{"formula": "rhombohedral Al2O3(0001)/orthorhombic MgB7(001)", "xc": "ML-r²SCAN+rVV10 with HSE06 band edges", "valence band offset of Al2O3 with respect to MgB7 [eV]": -3.62}